# Machine-learning estimates for materials that may not exist (not simulated directly)

Compound  Symmetry  Method  Modulus of rigidity [GPa]
Sr₃Ca₉Mn₁₂NbAu₃₆  P4/mmm  ML-r²SCAN  27.0
CaSc₇O₄  R3m  ML-r²SCAN  45.8